Approximate values: calculated results with some random noise added.

The approximate HSE06 result for the binding energy (positive if they attract) (between neutral defects) of the complex formed by N at a substitutional site and interstitial O in Si is 0.9 eV.
The approximate r²SCAN+rVV10 with HSE06 band edges number for the hole barrier of ZrRu(100) on TiS₃(001) (remark: this method failed a lab check: a barrier's change between two metals on one substrate) is 0.87 eV.
Result for Ge migration by the vacancy mechanism in SnO2 (P42/mnm, rutile, on Sn's site, paired with a vacancy of Sn, charge -4) (remark: r2SCAN's barrier changed by -0.31 eV from the smaller supercell to the larger, so it may not be converged in the cell's size), approximate r²SCAN level, top of the highest hop in which the guest moves: about 2.84 eV.
Note on O_i at the Ge/Si(111) heterointerface (1.95×10¹⁴ per cm²): shift of the band offsets (Ge less Si) with approximate r²SCAN is about -0.05 eV.
The hole barrier from the first layer into the second for In0.4375Al0.1875Ga0.375P/GaAs on GaAs(001), according to approximate HSE06 with spin–orbit coupling, is -0.7 eV.
According to approximate r²SCAN, the free energy of segregation to grain boundaries for a solid solution of cobalt in molybdenum at a temperature of 700 K equals about -1.0 eV.
Next is a MgSc₂S₄(110)/Mg₃Nb₆O₁₁(11-20) stack, where approximate r²SCAN+rVV10 with HSE06 band edges puts the conduction offset (film less substrate) at -0.51 eV.
Our approximate HSE06 estimate of the metastable transition level below conduction band (+2/+1) for the complex formed by substitutional Al on the Hf site and substitutional Al on the Hf site in monoclinic HfO₂ (remark: the host may rearrange around Al_Hf–Al_Hf(+2); a lower state of Al_Hf–Al_Hf(+2) may be missing) is 4.8 eV.
Approximate r²SCAN migration barrier (along [0 0 1]) for interstitial As diffusion in zircon-type O₄SiZr (3+ charge state): 1.21 eV.
